ML-r2SCAN+rVV10 predicts that C$_{6}$H$_{8}$Na$_{2}$O$_{10}$S$_{2}$ [P$\bar{1}$] has a conduction-band effective mass of 6.6 m_0. ML-r2SCAN+rVV10 gives Ba$_{2}$Si$_{4}$Bi$_{6}$Te$_{2}$Se$_{17}$ [I$\bar{4}$] a conduction-band effective mass of 0.61 m_0. ML-r2SCAN+rVV10 predicts that C15H11Br2MnO3 [C2/c] has a conduction-band effective mass of 9.2 m_0. ML-r²SCAN predicts that K$_{3}$Rb$_{3}$Li$_{2}$Fe$_{2}$H$_{12}$ [P$\bar{4}$2m] has a conduction-band effective mass of 1.08 m_0. ML-r2SCAN+rVV10 predicts that GaGeO$_{4}$(CO$_{2}$) [Pmmn] has a conduction-band effective mass of 3.9 m_0. ML-r2SCAN+rVV10 predicts that RaTeF [C2/m] has a conduction-band effective mass of 1.33 m_0. ML-r2SCAN+rVV10 gives Mg$_{2}$AlInTe$_{2}$P$_{2}$ [P3m1] a conduction-band effective mass of 0.220 m_0. ML-r2SCAN+U predicts that TlMnF$_{4}$·H$_{2}$O [C2/c] has a conduction-band effective mass of 6.5 m_0.